Surrogate-model predictions

formula & functional & remark & result \\
\hline
hexagonal Os(0001) grown on cubic ScAs(100) & surrogate r2SCAN+rVV10 & - & work of separation per unit area 2.6 J/m^2 \\
hexagonal Mg(10$\bar{1}$0) grown on tetragonal MgF$_2$(101) & surrogate r2SCAN+rVV10 & this method failed a lab check: work of separation & work of separation per unit area 0.6 J/m^2 \\
orthorhombic CuSbS$_2$(001) grown on hexagonal ZnS(10$\bar{1}$0) & surrogate r2SCAN+rVV10 & - & work of separation per unit area 0.6 J/m^2 \\
Fm-3m Rh(111) on R3m InSe(0001) & surrogate r2SCAN+rVV10 & this method failed a lab check: work of separation & work of separation per unit area 1.2 J/m^2 \\
cubic Ag(111) grown on tetragonal CuGaSe$_2$(101) & surrogate r2SCAN+rVV10 & this method failed a lab check: work of separation & work of separation per unit area 1 J/m^2 \\
Au(001) deposited on β-YF3-type YF$_3$(001) & surrogate r2SCAN+rVV10 & this method failed a lab check: a work of adhesion's change between two substrates & interface separation energy 0.6 J/m^2 \\
hexagonal Ti$_5$Si$_3$(0001) grown on cubic TiRe(100) & surrogate r2SCAN+rVV10 & - & work of separation per unit area 5.2 J/m^2 \\
Fddd Ag2SeO4(011) on Fd-3m ZnGa2O4(110) & surrogate r2SCAN+rVV10 & - & work of separation per unit area 1.1 J/m^2 \\
hexagonal Nb$_3$Te$_4$(10$\bar{1}$0) grown on tetragonal SrGa$_4$(103) & surrogate r2SCAN+rVV10 & - & work of separation per unit area 1.1 J/m^2 \\
monoclinic Gd$_3$BiO$_3$(100) grown on orthorhombic BaZnOS(010) & surrogate r2SCAN+rVV10 & - & work of separation per unit area 1 J/m^2 \\
monoclinic Ir$_4$Si$_5$(001) grown on cubic LuMg(110) & surrogate r2SCAN+rVV10 & - & work of separation per unit area 3.3 J/m^2 \\
tetragonal V$_3$S(110) grown on cubic LaRh$_2$(111) & surrogate r2SCAN+rVV10 & - & work of separation per unit area 2.3 J/m^2 \\
TiSi$_2$(001) [Cmcm] grown on trigonal SrGeTeO$_6$(11$\bar{2}$0) & surrogate r2SCAN+rVV10 & this method failed a lab check: work of separation & work of separation per unit area 2.3 J/m^2 \\
hexagonal Ta$_3$AlC$_2$(0001) grown on hexagonal GaN(10$\bar{1}$0) & surrogate r2SCAN+rVV10 & this method failed a lab check: work of separation & work of separation per unit area 3.9 J/m^2 \\
Pb(001) deposited on zircon-type ZrSiO$_4$(100) & surrogate r2SCAN+rVV10 & this method failed a lab check: a work of adhesion's change between two substrates & interface separation energy 0.4 J/m^2 \\
tetragonal ZnIn$_2$Se$_4$(100) grown on tetragonal LaOBr(001) & surrogate r2SCAN+rVV10 & - & work of separation per unit area 0.2 J/m^2 \\
cubic YMg(100) grown on cubic LiF(100) & surrogate r2SCAN+rVV10 & this method failed a lab check: work of separation & work of separation per unit area 0.5 J/m^2 \\
cubic Cu(111) grown on cubic YIr$_2$(110) & surrogate r2SCAN+rVV10 & - & work of separation per unit area 3.4 J/m^2 \\
cubic ScB$_{12}$(100) grown on cubic HfC(100) & surrogate r2SCAN+rVV10 & - & work of separation per unit area 3.2 J/m^2 \\
tetragonal TiAlN$_2$(001) [rock salt (100)] grown on tetragonal Ba$_2$Nb$_5$O$_9$(001) & surrogate r2SCAN+rVV10 & - & work of separation per unit area 3.2 J/m^2 \\
cubic ScAl$_3$(111) grown on trigonal BaZnO$_2$(0001) & surrogate r2SCAN+rVV10 & this method failed a lab check: work of separation & work of separation per unit area 1.4 J/m^2 \\
hexagonal MoN(10$\bar{1}$0) grown on cubic Au(100) & surrogate r2SCAN+rVV10 & - & work of separation per unit area 2.3 J/m^2 \\
Nb(110) deposited on litharge-type PbO(001) & surrogate r2SCAN+rVV10 & this method failed a lab check: a work of adhesion's change between two substrates & interface separation energy 0.7 J/m^2 \\
trigonal MgBr$_2$(0001) grown on trigonal BaMg$_2$P$_2$(0001) & surrogate r2SCAN+rVV10 & - & work of separation per unit area 0.3 J/m^2 \\
Fm-3m TaN(100) on Pn-3m SiC2N4(100) & surrogate r2SCAN+rVV10 & this method failed a lab check: work of separation & work of separation per unit area 1.6 J/m^2 \\
tetragonal NbIr(110) grown on trigonal La$_2$O$_3$(0001) & surrogate r2SCAN+rVV10 & this method failed a lab check: work of separation & work of separation per unit area 1.9 J/m^2 \\
cubic Ta$_3$Al$_2$C(100) grown on orthorhombic TaB(010) & surrogate r2SCAN+rVV10 & - & work of separation per unit area 6 J/m^2 \\
orthorhombic HfGe$_2$(021) grown on tetragonal CuAu(001) & surrogate r2SCAN+rVV10 & - & work of separation per unit area 2.9 J/m^2 \\
tetragonal NbAs(001) grown on cubic PrCd(100) & surrogate r2SCAN+rVV10 & - & work of separation per unit area 3.1 J/m^2 \\
hexagonal Ti$_5$Si$_3$(0001) grown on hexagonal Pr(0001) & surrogate r2SCAN+rVV10 & - & work of separation per unit area 2.6 J/m^2 \\
orthorhombic Ca$_3$VN$_3$(010) grown on SiO$_2$(101) [P4$_1$2$_1$2] & surrogate r2SCAN+rVV10 & - & work of separation per unit area 2.6 J/m^2 \\
monoclinic Nb$_2$Se(001) grown on orthorhombic Ti$_2$Se(100) & surrogate r2SCAN+rVV10 & - & work of separation per unit area 2.2 J/m^2 \\